Values estimated by a neural network for possibly hypothetical materials (not calculations)

## Pr4O4Te3 [Amm2, orthorhombic]
ML-r2SCAN results
k²_max (thickness-shear mode): 26.5 %

## KSr4Sn4N8F [P4nc, tetragonal]
ML-r2SCAN results
k²_max (thickness-shear mode): 0.5 %

## Ga2Ni3BF15 [Pmn21, orthorhombic]
ML-r2SCAN results
k²_max (thickness-shear mode): 0.5 %

## V3O4F2 [Pmn21, orthorhombic]
ML-PBEsol+U results
k²_max (thickness-shear mode): 0.8 %

## Ag2GeS3 [Cmc21]
ML-r2SCAN results
k²_max (thickness-shear mode): 3.1 %

## Sm4O4Te3 [Amm2, orthorhombic]
ML-r2SCAN results
k²_max (thickness-shear mode): 26.1 %

## BaPbB2O6 [P1, triclinic]
ML-r2SCAN results
k²_max (thickness-shear mode): 8.0 %

## SrGeOS2 [P212121, orthorhombic]
ML-r2SCAN results
k²_max (thickness-shear mode): 1.0 %